Surrogate-model predictions for possibly hypothetical materials (not first-principles results):

| formula | space group | method | ε(0) |
|---|---|---|---|
| monoclinic zinc magnesium gallium nitride (ZnMg2Ga2N4) | No. 8 | ML-r²SCANh | 11.4 |
| tetragonal silver bismuth oxide (AgBi2O4) | No. 130 | ML-r²SCAN+U and HSE06 | 16.0 |